According to ML-r2SCAN with HSE06 band edges, Si(001) with an YS overlayer (remark: this method failed a lab check) has a Schottky barrier height for electrons of 0.51 eV.
According to ML-r2SCAN with HSE06 band edges, Pt3Zn on AlGaAs2(001) (remark: this method failed a lab check) has a Schottky barrier height for electrons of 0.94 eV.
According to ML-r2SCAN with HSE06 band edges, Si(001) with a HfCo2 overlayer (remark: this method failed a lab check) has a Schottky barrier height for electrons of 0.42 eV.
According to ML-r2SCAN with HSE06 band edges, YGa2 on F-terminated diamond(111) (remark: this method failed a lab check) has a Schottky barrier height for electrons of 0.43 eV.
At the ML-r2SCAN with HSE06 band edges level, N-terminated diamond(001) with a PtBi overlayer (remark: this method failed a lab check) shows a Schottky barrier height for electrons of 3.33 eV.
At the ML-r2SCAN with HSE06 band edges level, diamond(110) with a TaIr overlayer (remark: this method failed a lab check) shows a Schottky barrier height for electrons of 4.33 eV.
At the ML-r2SCAN with HSE06 band edges level, 4H-SiC(0001) with a MoAl5 overlayer (remark: this method failed a lab check) shows a Schottky barrier height for electrons of 1.43 eV.
At the ML-r2SCAN with HSE06 band edges level, Ge(111) with a Ta3Sn overlayer (remark: this method failed a lab check) shows a Schottky barrier height for electrons of 0.56 eV.
At the ML-r2SCAN with HSE06 band edges level, RhSn2 on AlSb(001) (remark: this method failed a lab check) shows a Schottky barrier height for electrons of 0.95 eV.
At the ML-r2SCAN with HSE06 band edges level, Cd2SeTe(001) with an AuGa overlayer (remark: this method failed a lab check) shows a Schottky barrier height for electrons of 0.04 eV.
According to ML-r2SCAN with HSE06 band edges, MgY on Si(111) (remark: this method failed a lab check) has a Schottky barrier height for electrons of 0.26 eV.
According to ML-r2SCAN with HSE06 band edges, NbB on 6H-SiC(000-1) (remark: this method failed a lab check) has a Schottky barrier height for electrons of 1.35 eV.